Values estimated by a neural network for known or invented materials

According to ML-HSE06, CsRb3Ac4Se8O32 (P-1) has an electronic permittivity of 2.63.

According to ML-r²SCAN+rVV10, a-Al-Hf-P-La-O (cation ratio Al:Hf:P:La = 69:14:12:5) (remark: a learned potential made the glass) has a Young's modulus of 127 GPa.

At the ML-r2SCAN level, a trigonal Ta$_3$WC$_2$(10-11) slab (P-3m1) shows an adsorption energy of O by r2SCAN of -2.83 eV.

At the ML-r2SCAN level, hexagonal Mg$_3$Sc$_3$Cr$_2$Ru$_2$Au$_9$ (P-6m2) shows a plasma frequency of 3.06 eV.